Estimates for ideal, clean interfaces

[ML-estimated r²SCAN+rVV10] R-3m RbHoS2(0001)/P4mm BaTiO3(100) interface: work of separation W_sep = 0.47 J/m²
[ML-estimated r²SCAN+rVV10] P-4m2 InGaSb2(100) [zincblende (110)] on F-43m HfPdSn(100): work of separation W_sep = 1.56 J/m²
[ML-estimated r²SCAN+rVV10] Fm-3m CeO2(110) on F-43m CdTe(110): work of separation W_sep = 0.45 J/m²
[ML-estimated r²SCAN+rVV10] P42/mnm Ti2N(111)/P4/mbm Nb3Si2(110) interface: work of separation W_sep = 4.05 J/m²
[ML-estimated r²SCAN+rVV10] Ca(001) on top of BN(110) (zinc blende type) (remark: this method failed its lab check): work of separation W_sep = 1.42 J/m²
[ML-estimated r²SCAN+rVV10] P6/mmm LaZn5(0001) on P63/mmc Na3Sb(10-10) (remark: this method failed a lab check: work of separation): work of separation W_sep = 1.08 J/m²
[ML-estimated r²SCAN+rVV10] AgMg(110) on top of TaN-terminated TaN(11−21) (ε-TaN type) (remark: this method has passed no lab check, and failed one on pairs that react): work of separation W_sep = 2.16 J/m²
[ML-estimated r²SCAN+rVV10] Pt(111) on ZnTiO3(0001) (ilmenite structure) (remark: this method failed a lab check: a work of adhesion's change between two substrates): work of separation W_sep = 1.18 J/m²
[ML-estimated r²SCAN+rVV10] Al(001) on top of β-NaFeO2-structured LiGaO2(010) (remark: this method failed a lab check: a work of adhesion's change between two substrates): work of separation W_sep = 1.74 J/m²
[ML-estimated r²SCAN+rVV10] Pnma Cr3C(010) on P63/mmc Ti3SiC2(0001): work of separation W_sep = 5.93 J/m²
[ML-estimated r²SCAN+rVV10] I4/mmm In(101) on Fddd Ag2SeO4(001) (remark: this method failed a lab check: work of separation): work of separation W_sep = 0.99 J/m²
[ML-estimated r²SCAN+rVV10] R-3c LaAlO3(10-14)/Pnma NaMgF3(001) interface: work of separation W_sep = 2.38 J/m²
[ML-estimated r²SCAN+rVV10] P-3m1 Ti2O(01-11)/I41/amd SrCu2O2(100) interface (remark: this method failed a lab check: work of separation): work of separation W_sep = 1.85 J/m²
[ML-estimated r²SCAN+rVV10] Fm-3m CeO2(110)/R-3m Sr3V2O8(01-12) interface: work of separation W_sep = 1.27 J/m²
[ML-estimated r²SCAN+rVV10] P-3m1 PtTe2(0001)/C2/m TaAs2(20-1) interface: work of separation W_sep = 0.65 J/m²
[ML-estimated r²SCAN+rVV10] R-3m Ba3V2O8(0001)/P63/mmc MoSe2(0001) interface: work of separation W_sep = 0.3 J/m²
[ML-estimated r²SCAN+rVV10] F-43m NiMnSb(111)/P63/mmc Dy(0001) interface: work of separation W_sep = 2.69 J/m²
[ML-estimated r²SCAN+rVV10] Im-3m V(100) on Cmcm CaTi2O4(010): work of separation W_sep = 3.24 J/m²
[ML-estimated r²SCAN+rVV10] P63/mmc Ti(10-10)/Fm-3m PbF2(111) interface (remark: this method failed a lab check: work of separation): work of separation W_sep = 2.56 J/m²
[ML-estimated r²SCAN+rVV10] P-3m1 Ba3MgNb2O9(11-20)/Pa-3 MgTe2(110) interface: work of separation W_sep = 0.79 J/m²
[ML-estimated r²SCAN+rVV10] Pca21 ZrO2(100)/P-31m CdAs2O6(10-10) interface: work of separation W_sep = 2.61 J/m²
[ML-estimated r²SCAN+rVV10] Cmcm VB(010)/Cmcm TaB(001) interface: work of separation W_sep = 5.54 J/m²
[ML-estimated r²SCAN+rVV10] P6/mmm LaCu2(0001) on Fm-3m GeTe(111) (remark: this method failed a lab check: work of separation): work of separation W_sep = 1.63 J/m²
[ML-estimated r²SCAN+rVV10] P63/mmc BaNiO3(10-10)/Pnma SnSe(100) interface: work of separation W_sep = 0.37 J/m²
[ML-estimated r²SCAN+rVV10] Fd-3m Si(100)/Fm-3m KF(100) interface: work of separation W_sep = 0.35 J/m²
[ML-estimated r²SCAN+rVV10] Pm-3m NdHg(110) on P63/mcm Hf5Si3(10-10): work of separation W_sep = 2.79 J/m²
[ML-estimated r²SCAN+rVV10] Cmcm ScGe(111)/Fd-3m SrPd2(110) interface: work of separation W_sep = 2.29 J/m²
[ML-estimated r²SCAN+rVV10] P63/mmc Zr(10-10)/I4/mmm In(001) interface: work of separation W_sep = 2.52 J/m²
[ML-estimated r²SCAN+rVV10] P4/mmm CuAu(101)/I4/mcm Co2B(110) interface: work of separation W_sep = 3.44 J/m²
[ML-estimated r²SCAN+rVV10] Cmcm YGe(010)/Pnma Ni2Ge(101) interface: work of separation W_sep = 2.9 J/m²
[ML-estimated r²SCAN+rVV10] Pnma Ru4Si3(001) on I-42m Zr3GeO8(101) (remark: this method failed a lab check: work of separation): work of separation W_sep = 1.91 J/m²
[ML-estimated r²SCAN+rVV10] P-3m1 CaMg2As2(0001)/I4/mmm Ca4P2O(001) interface: work of separation W_sep = 0.9 J/m²